Surrogate-model predictions

compound	functional	remark	result
IrSi(011)/SrPd2(100) interface	ML-r²SCAN+rVV10	-	work per unit area to separate the interface into two free surfaces 2.84 J/m^2
P4/nmm ThOSe(001) on Pa-3 PtP2(100)	ML-r²SCAN+rVV10	-	work per unit area to separate the interface into two free surfaces 1.22 J/m^2
MoB2(10-11)/Tc(10-10) interface	ML-r²SCAN+rVV10	-	work per unit area to separate the interface into two free surfaces 5.11 J/m^2
film of Al(001) on B-terminated W2B(001)	ML-r²SCAN+rVV10	this method has passed no lab check, and failed one on pairs that react	reversible work per unit area to separate the interface into two free surfaces 3.15 J/m^2
Ru(10-10)/CaSe(100) interface	ML-r²SCAN+rVV10	this method failed a lab check: work of separation	work per unit area to separate the interface into two free surfaces 1.98 J/m^2
Ir2P(110)/BiI3(01-12) interface	ML-r²SCAN+rVV10	this method failed a lab check: work of separation	work per unit area to separate the interface into two free surfaces 1.07 J/m^2
Ru7B3(10-10)/WSe2(0001) interface	ML-r²SCAN+rVV10	this method failed a lab check: work of separation	work per unit area to separate the interface into two free surfaces 1.23 J/m^2
LaSn3(111)/RbHoS2(0001) interface	ML-r²SCAN+rVV10	this method failed a lab check: work of separation	work per unit area to separate the interface into two free surfaces 0.24 J/m^2
Fm-3m Pt(110) on Fm-3m Pd(110)	ML-r²SCAN+rVV10	-	work per unit area to separate the interface into two free surfaces 4.77 J/m^2
P63/mmc Zr(0001) on Fm-3m Ag(110)	ML-r²SCAN+rVV10	-	work per unit area to separate the interface into two free surfaces 2.87 J/m^2
Sc(0001) on Ti-ended PbTiO3(100) (tetragonal perovskite structure)	ML-r²SCAN+rVV10	this method failed a lab check: a work of adhesion's change between two substrates	reversible work per unit area to separate the interface into two free surfaces 3.04 J/m^2
CuAl2(101)/ZnAl2O4(110) interface	ML-r²SCAN+rVV10	this method failed a lab check: work of separation	work per unit area to separate the interface into two free surfaces 1.48 J/m^2
Pm-3m Pd3Sn(100) on P4/nmm HfSiS(001)	ML-r²SCAN+rVV10	-	work per unit area to separate the interface into two free surfaces 1.72 J/m^2
Ni2In3(10-10)/YbHg(110) interface	ML-r²SCAN+rVV10	-	work per unit area to separate the interface into two free surfaces 2.33 J/m^2
MoSi2(110)/GaAs(111)A interface	ML-r²SCAN+rVV10	this method failed a lab check: work of separation	work per unit area to separate the interface into two free surfaces 1.51 J/m^2
LaMg(100)/NbGa3(001) interface	ML-r²SCAN+rVV10	-	work per unit area to separate the interface into two free surfaces 2.74 J/m^2
Hf2Si(211)/monoclinic Ga2O3(100) interface	ML-r²SCAN+rVV10	this method failed a lab check: work of separation	work per unit area to separate the interface into two free surfaces 1.58 J/m^2
Cmc21 WP2(021) on I41/a BaWO4(112)	ML-r²SCAN+rVV10	this method failed a lab check: work of separation	work per unit area to separate the interface into two free surfaces 0.61 J/m^2
MgAu(100)/La2O2S(01-11) interface	ML-r²SCAN+rVV10	this method failed a lab check: work of separation	work per unit area to separate the interface into two free surfaces 0.95 J/m^2
NaBiO3(0001)/CdTe(111)A interface	ML-r²SCAN+rVV10	-	work per unit area to separate the interface into two free surfaces 0.5 J/m^2
MnPt(110)/Mo3Si(110) interface	ML-r²SCAN+rVV10	-	work per unit area to separate the interface into two free surfaces 4.14 J/m^2
NaF(100)/Y6WO12(01-12) interface	ML-r²SCAN+rVV10	-	work per unit area to separate the interface into two free surfaces 0.78 J/m^2
Pm-3m FeCo(110) on P21/c SrNb2O6(010)	ML-r²SCAN+rVV10	this method failed a lab check: work of separation	work per unit area to separate the interface into two free surfaces 1.29 J/m^2
film of Sc(0001) on Li2O(110)	ML-r²SCAN+rVV10	this method failed a lab check: a work of adhesion's change between two substrates	reversible work per unit area to separate the interface into two free surfaces 1.62 J/m^2